Estimated by a model fitted to DFT

* SiGe, ordered as zinc blende (the real alloy is random), fluorine interstitial beside a Bi_Si substitution: ML-estimated HSE06 binding energy in the neutral charge state 1.68 eV
* diamond-cubic Ge (Fd-3m), one O atom in place of a host Ge atom paired with an interstitial F atom at nearest-neighbour distance: surrogate HSE06 binding energy of the pair in charge state +1 1.82 eV
* β-Si3N4, complex of Zn occupying one Si site and one Ge atom in place of a host Si atom at nearest-neighbour separation: surrogate HSE06 binding energy with pair and constituents neutral 0.08 eV
* rutile SnO2, extra, interstitial H atom beside C in place of one O atom: ML-predicted HSE06 Fermi-level-dependent binding energy at the valence band's top -1.63 eV
* wurtzite GaN, Li_i interstitial next to interstitial N: surrogate HSE06 binding energy of the pair in charge state +1 0.52 eV
* baddeleyite-type HfO2, one Si atom in place of a host O atom directly beside an interstitial Na atom: estimated HSE06 fixed-charge binding energy (q = +5) -0.43 eV
* zinc-blende InP, Te at a site normally held by P as a nearest neighbour of a single As atom replacing In: ML-predicted HSE06 fixed-charge binding energy (q = +1) 0.62 eV
* 2H-MoS2 (P63/mmc), Re on Mo's site next to interstitial K: ML-predicted HSE06 binding energy (positive if they attract) (Re_Mo(+1) + K_i(+1) → Re_Mo–K_i(+2)) -0.43 eV
* bixbyite Sc2O3, Ti substituting for Sc paired with a Mn interstitial: ML-predicted HSE06 binding energy (attraction positive) for Ti_Sc(+1) + Mn_i(+2) → Ti_Sc–Mn_i(+3) -0.25 eV
* bixbyite In2O3, Mo at an In site beside a Fe_In substitution: ML-estimated HSE06 binding energy (Fermi level at the host's own trapped hole's level) -0.23 eV
* α-Al2O3, Zn-on-Al substitution directly beside the Cu_Al substitutional defect: ML-predicted HSE06 binding energy of the complex formed via Cu_Al(0) + Zn_Al(-1) → Cu_Al–Zn_Al(-1) 0.24 eV
* alpha-CaF2, Nb substituting for Ca next to a H interstitial: ML-HSE06 complex binding energy for total charge -2 0.24 eV
* Hf0.5Zr0.5O2 in hafnia's polar orthorhombic form, with Hf and Zr in alternate (001) planes, missing Zr atom paired with a N interstitial: surrogate HSE06 pair binding energy for a Fermi level at mid-gap 2.45 eV
* 4H-SiC, Mg atom occupying a Si site paired with Sr substituting for Si: surrogate HSE06 charge-conserving binding energy for Mg_Si(-2) + Sr_Si(0) → Mg_Si–Sr_Si(-2) 0.58 eV
* sphalerite-type CdTe, 1NN complex of interstitial Cd with the Sb-on-Cd substitution: surrogate HSE06 Fermi-level-dependent binding energy at the valence band's top -0.51 eV
* litharge-type SnO, 1NN complex of K occupying one Sn site with C at an interstitial site: ML-HSE06 charge-neutral pair binding energy 1.22 eV
* wurtzite AlN, tantalum substituting for aluminum paired with an extra, interstitial aluminum atom: ML-predicted HSE06 binding energy of the -1 complex 2.84 eV
* C (Fd-3m), Fe on C's site next to O on C's site: surrogate HSE06 stabilization energy of the pair in Fe_C(0) + O_C(0) → Fe_C–O_C(0) 4.25 eV
* zinc-blende GaSb, Li_i-Sb_i pair: surrogate HSE06 energy gain upon Li_i(+1) + Sb_i(-1) → Li_i–Sb_i(0) 0.63 eV
* zircon-type HfSiO4, 1NN complex of a single Na interstitial with the B_Hf substitutional defect: estimated HSE06 fixed-charge binding energy (q = +2) 0.95 eV
* diamond cubic Si (Fd-3m), nearest-neighbour pair of one Pd atom in place of a host Si atom and substitutional Ag on the Si site: ML-estimated HSE06 Fermi-level-dependent binding energy at mid-gap 1.58 eV
* Si2N2O (Cmc21), one B atom in place of a host Si atom immediately neighbouring interstitial F: ML-predicted HSE06 reaction energy gain for B_Si(-1) + F_i(-1) → B_Si–F_i(-2) -0.71 eV
* α-quartz SiO2, nearest-neighbor pair of a sodium interstitial and an arsenic atom occupying a silicon site: surrogate HSE06 binding energy (positive if they attract) (between neutral defects) 4.71 eV
* β-Ga2O3 (C2/m), La_Ga substitutional defect in the first coordination shell of Zn on the Ga sublattice: ML-predicted HSE06 binding energy, neutral complex from neutral partners 0.33 eV
* zinc-blende BAs, substitutional I on the As sublattice next to an As vacancy: surrogate HSE06 binding energy when E_F lies at the valence band's top -0.33 eV
* zinc-blende GaAs, one H atom in an interstitial position adjacent to a single Hf atom replacing Ga: ML-estimated HSE06 binding energy for Hf_Ga(+1) + H_i(+1) → Hf_Ga–H_i(+2) -0.2 eV
* zircon, ZrSiO4, In on Zr's site next to interstitial Si: surrogate HSE06 neutral-state association energy 5.2 eV
* cubic Y2O3 (Ia-3), C on O's site next to N on O's site: ML-predicted HSE06 binding energy (positive if they attract) (C_O(0) + N_O(-1) → C_O–N_O(-1)) 0.96 eV
* wurtzite ZnO (P63mc), Cr_i-Li_i complex: surrogate HSE06 association energy for Cr_i(+2) + Li_i(+1) → Cr_i–Li_i(+3) -0.76 eV
* rhombohedral perovskite LaAlO3, Sc_La substitution beside barium in place of one aluminum atom: ML-HSE06 binding energy evaluated at the valence band's top 0.75 eV
* cuprite Cu2O, Ca on Cu's site next to interstitial H: estimated HSE06 reaction energy gain for Ca_Cu(+1) + H_i(-1) → Ca_Cu–H_i(0) 1.17 eV
* monoclinic ZrO2 (P21/c), Al at a Zr site paired with In replacing a Zr atom: ML-HSE06 energy lowering upon pairing, Al_Zr(0) + In_Zr(0) → Al_Zr–In_Zr(0) 1.53 eV